At the ML-DFT-r2SCAN level, CuNi9Si6Sn12Ti2 (R-3m) shows a plasma frequency of 3.28 eV.
According to ML-DFT-r2SCAN, C4Ga4NbTa3V4 (P-6m2) has a plasma frequency of 3.33 eV.
According to ML-DFT-r2SCAN, Cu2Hf2Ni5 (C2/m) has a plasma frequency of 3.27 eV.
At the ML-DFT-r2SCAN level, Ge2La3S4 (C2/m) shows a plasma frequency of 2.41 eV.
According to ML-DFT-r2SCAN, Nb2MoRh (Fm-3m) has a plasma frequency of 4.82 eV.
According to ML-r2SCAN+rVV10, Nb2SeTe2Ti (P-42m) has a plasma frequency of 1.86 eV.
At the ML-DFT-r2SCAN level, Pt12P5 (I4/m) shows a plasma frequency of 3.21 eV.
According to ML-DFT-r2SCAN, B2CaPt7Sb2 (I4/mmm) has a plasma frequency of 4.22 eV.